| Formula | Space group | Case | Functional | Remark | Result |
|---|---|---|---|---|---|
| O5 Y2 Zr1 | #62 | (210) surface, from the bulk band edges | ML-HSE06 | - | ionization potential 7.1 eV |
| ErSc(BO3)2 | R-3 | - | ML-HSE06 | - | electronic dielectric constant 3.2 |
| Ca1 Ga3 Zn1 | #119 | - | ML-r2SCAN | - | formation energy -0.4 eV per atom |
| Ga1 Mn2 V2 | #6 | - | ML-r2SCAN | - | modulus of rigidity 72 GPa |
| crystalline Al on amorphous ZrO2 with 4.5 O/nm² between them | - | - | ML-r2SCAN | a learned potential made the glass; this method failed a lab check | EWF 3.5 eV |
| Y3AsTe2 | P4/mmm | - | ML-r²SCAN+rVV10 | - | bare plasma frequency ωpl 4.4 eV |
| Ag1 Al2 Na1 O4 | #164 | (0001) surface | ML-r2SCAN | - | E_surf 1.3 J/m2 |
| GaAsSb (43.75% Sb)–InAlAs (37.5% In) heterointerface (substrate: In₀.₂₅Al₀.₇₅As(001)) | - | - | ML-HSE06+SOC | this method failed a lab check | VBO (GaAs₀.₅₆₂₅Sb₀.₄₃₇₅ relative to In₀.₃₇₅Al₀.₆₂₅As) 0.8 eV |